ML-hybrid DFT (HSE06) gives the (1 0 0) Mg2Si3O8 surface (C2/m) (from the bulk band edges) an IP of 6.00 eV. ML-r2SCAN+rVV10 with HSE06 band edges gives Os(0001) on BaF2(111) (fluorite structure) a barrier height ΦBn of 3.66 eV. ML-r2SCAN+rVV10 predicts that a ZrSiTe contact to 1L ZrS2 has an unrelaxed work of separation W_sep of 0.26 J/m². an ML model of a dielectric-dependent hybrid + spin-orbit coupling gives the KTaO3/Ba0.5Pb0.5Hf0.75Ti0.25O3 interface grown on KTa0.75Sb0.25O3(001) (remark: this method failed a lab check) a barrier height for electrons going from KTaO3 to Ba0.5Pb0.5Hf0.75Ti0.25O3 of 0.68 eV. ML-r2SCAN with HSE06's shift predicts that amorphous (MgO)0.79(TeO2)0.21 (remark: a learned potential made the glass; this method failed a lab check) has an estimated optical gap E_opt from Tauc extrapolation of 3.89 eV. an ML model of a dielectric-dependent hybrid + spin-orbit coupling predicts that KTaO3/Sr0.5Pb0.5HfO3 on La0.5Bi0.5LuO3(001) (remark: this method failed a lab check) has a barrier height for holes going from KTaO3 to Sr0.5Pb0.5HfO3 of -0.65 eV. ML-DFT (r2SCAN) gives K2Cu3Zn(AsO4)3F (P21/m) a hole effective mass mp* of 9.2 m_e. ML-DFT (r2SCAN) gives Al(SeH)Se (Pca21) an estimated VBM–CBM gap of 3.19 eV. ML-hybrid DFT (HSE06) gives KBrCl3 (P1) an estimated VBM–CBM gap of 3.37 eV. ML-r2SCAN+rVV10 predicts that Pt(001) deposited on anti-rutile-structured Ti2N(110) (remark: this method failed a lab check) has an interfacial cleavage energy of 4.96 J/m². ML-r2SCAN+rVV10 with HSE06 band edges predicts that a PrScO3(001)/hexagonal MoS2(0001) heterostructure (remark: 4f levels left out) has a barrier height for holes going from PrScO3 to MoS2 of -0.93 eV. ML-DFT (r2SCAN) gives AgAu3 (P4/mmm) a plasma frequency of 8.52 eV. ML-r2SCAN+rVV10 with HSE06 band edges predicts that a Ge(110)/Ca4Sb2O(001) heterostructure has a barrier height for holes going from Ge to Ca4Sb2O of 0.56 eV. ML-r2SCAN+rVV10 predicts that amorphous Sb40S44Te16 (remark: a learned potential made the glass) has a density (d) of 4.65 g/cm^3. ML-DFT (r2SCAN) gives the (01-12) Ga4V8CN3 surface (P-3m1) a workfunction of 4.03 eV. ML-DFT (r2SCAN) gives amorphous Mg68Si27Nb5 (remark: a learned potential made the glass) a formation energy relative to the pure elements of -0.02 eV atom⁻¹. ML-r2SCAN+rVV10 with HSE06 band edges predicts that P63/mmc MgMoN2(0001) on P63mc MgTe(10-10) has a barrier height for holes going from MgMoN2 to MgTe of 2.10 eV. ML-DFT (r2SCAN) gives TiZrC (Imma) a formation energy from the elements of -0.72 eV atom⁻¹. ML-hybrid DFT (HSE06) gives Pd3YC2N4F5 (Cm) an ε∞ of 3.72. ML-r2SCAN+rVV10 gives Pb(001) deposited on TaN-terminated ε-Fe2N-structured Ta2N(11−21) (remark: this method failed a lab check) an interfacial cleavage energy of 1.84 J/m². ML-DFT (r2SCAN) predicts that HfTa5Mo4 (P4/mmm) has a plasma frequency of 5.61 eV. ML-r2SCAN+rVV10 predicts that ZnHg4As2F4 (I-4) has a B0 of 35.2 GPa. ML-DFT (r2SCAN) predicts that the (0 0 1) In4PtYb surface (Cmcm) has a workfunction of 3.98 eV. ML-hybrid DFT (HSE06) gives LaHgCu2Te3S (Cm) an estimated VBM–CBM gap of 0.00 eV. ML-r2SCAN+U predicts that MoBi2Cr4Mn4O21 (Pm) has a formation energy from the elements of -1.89 eV atom⁻¹. ML-r2SCAN+rVV10 predicts that Pb3Ba4Se3S4 (R-3m) (remark: without LO-TO splitting) has a top zone-centre optical mode of 221 cm^-1. ML-r2SCAN+rVV10 gives cubic TaN(100) covered by BeSiN2(010) (remark: this method failed a lab check) a work of separation (WoS) of 2.60 J/m². ML-r2SCAN+U+rVV10 gives Sn9(OH)27·5H2O (P1) a modulus of elasticity in shear of 18.5 GPa. ML-DFT (r2SCAN) predicts that AgMg/a-Al2O3 (remark: a learned potential made the glass; this method failed a lab check) has an effective metal work function of 3.48 eV. ML-r2SCAN+rVV10 predicts that the La_Ga + Ga_La antisite pair in GaLa3P4 (P2_1/m) (charge: 0) has a close anti-site pair energy of 3.06 eV. ML-DFT (r2SCAN) predicts that BeAlPS (Cc) has a formation energy from the elements of -0.91 eV atom⁻¹. an ML model of a learned potential gives amorphous As61Sc22Al11Ta6 oxide a mass per unit volume of 3.84 g/cm^3.